Estimates for ideal, clean interfaces

At the ML-r²SCAN+rVV10 level, rhombohedral Y2C (10-14) on hexagonal Ti2GaC (0001) shows a work of separation of 2.7 J/m².
According to ML-r²SCAN+rVV10, C2/m TaTe2(20-1) on P4132 Ta3Al2C(110) has a work of separation of 1.4 J/m².
At the ML-r²SCAN+rVV10 level, face-centered cubic Au (100) on α-Ti3SiC2 (0001) shows a work of separation of 4.4 J/m².
According to ML-r²SCAN+rVV10, Pbam Ru5Si3(110) on P-4m2 InGaP2(100) [zincblende (110)] (remark: this method failed a lab check: work of separation) has a work of separation of 2.9 J/m².
According to ML-r²SCAN+rVV10, L12-ordered CuAu3 (110) on tetragonal TaO2 (100) has a work of separation of 1 J/m².
According to ML-r²SCAN+rVV10, cubic Pd3Sn (111) on orthorhombic CrB (010) has a work of separation of 3.5 J/m².
According to ML-r²SCAN+rVV10, cubic CoAl (111) on hexagonal TaS2 (0001) has a work of separation of 2.4 J/m².
At the ML-r²SCAN+rVV10 level, Fm-3m Al(100) on Fm-3m BaO(100) (remark: this method failed a lab check: work of separation) shows a work of separation of 1 J/m².
At the ML-r²SCAN+rVV10 level, MgCu2-type YPt2 (110) on orthorhombic Ta3S2 (010) shows a work of separation of 1.5 J/m².
At the ML-r²SCAN+rVV10 level, monoclinic MgWO4 (110) on cubic BaSnO3 (110) shows a work of separation of 1.5 J/m².
According to ML-r²SCAN+rVV10, cubic Fe4N (100) on α-B6O (0001) (remark: this method failed a lab check: work of separation) has a work of separation of 4 J/m².
According to ML-r²SCAN+rVV10, P63/mmc Cd(0001) on Pm-3m LuMg(100) has a work of separation of 2.2 J/m².
At the ML-r²SCAN+rVV10 level, rhombohedral Ni3Se2 (10-11) on cubic ZnGa2O4 (100) (remark: this method failed a lab check: work of separation) shows a work of separation of 1.2 J/m².
At the ML-r²SCAN+rVV10 level, ScB2 (10−11) (aluminium diboride type) with a TiN (001) overlayer (remark: this method has passed no lab check, and failed one on pairs that react) shows a work of separation of 2.1 J/m².
According to ML-r²SCAN+rVV10, tetragonal MoSi2 (101) on body-centered cubic Li (110) has a work of separation of 2.4 J/m².
At the ML-r²SCAN+rVV10 level, trigonal Ni2In3 (0001) on rhombohedral Sb2Te3 (0001) (remark: this method failed a lab check: work of separation) shows a work of separation of 0.8 J/m².
At the ML-r²SCAN+rVV10 level, tetragonal NbTe4 (100) on orthorhombic Pd3S (110) shows a work of separation of 1.7 J/m².
According to ML-r²SCAN+rVV10, rock-salt NbN (100) on cubic PtSn2 (111) has a work of separation of 1.2 J/m².
According to ML-r²SCAN+rVV10, trigonal La2O2Se (0001) on trigonal MgI2 (0001) has a work of separation of 0.3 J/m².
According to ML-r²SCAN+rVV10, γ-Ni (110) on tetragonal ScVO4 (100) (remark: this method failed a lab check: work of separation) has a work of separation of 1.3 J/m².
According to ML-r²SCAN+rVV10, cubic Ir (110) on cubic V3Ge (110) has a work of separation of 7.6 J/m².
According to ML-r²SCAN+rVV10, Ta3N5 (110) (pseudobrookite type) with a Cr (110) overlayer (remark: this method failed its lab check) has a work of separation of 2.7 J/m².
According to ML-r²SCAN+rVV10, I4/mmm ZrH2(101) on I41/amd WB(112) has a work of separation of 2.9 J/m².
At the ML-r²SCAN+rVV10 level, orthorhombic ScAlN2 (100) [wurtzite (11-20)] on tetragonal InGaSb2 (100) [zincblende (110)] shows a work of separation of 0.7 J/m².
According to ML-r²SCAN+rVV10, hexagonal perovskite Ba5Ta4O15 (0001) on antifluorite Na2O (111) has a work of separation of 0.8 J/m².
At the ML-r²SCAN+rVV10 level, hexagonal Be (10-11) on cubic CsCl (110) (remark: this method failed a lab check: work of separation) shows a work of separation of 0.4 J/m².
According to ML-r²SCAN+rVV10, TaN (11-20) [P-6m2] on cubic GaAs (110) (remark: this method failed a lab check: work of separation) has a work of separation of 1.7 J/m².
According to ML-r²SCAN+rVV10, hexagonal Pt2Ge (10-10) on C49 HfGe2 (010) has a work of separation of 3.3 J/m².
At the ML-r²SCAN+rVV10 level, Im-3m Nb(111) on Fm-3m K2Pt(111) (remark: this method failed a lab check: work of separation) shows a work of separation of 2.1 J/m².
At the ML-r²SCAN+rVV10 level, monoclinic ZrTe3 (10-1) on chalcopyrite CaGeN2 (001) (remark: this method failed a lab check: work of separation) shows a work of separation of 1.2 J/m².
According to ML-r²SCAN+rVV10, B-ended ZrB2 (0001) (aluminium diboride type) with a Pt (111) overlayer (remark: this method has passed no lab check, and failed one on pairs that react) has a work of separation of 4.7 J/m².
According to ML-r²SCAN+rVV10, tetragonal NbP (001) on cubic MgAu (111) has a work of separation of 3 J/m².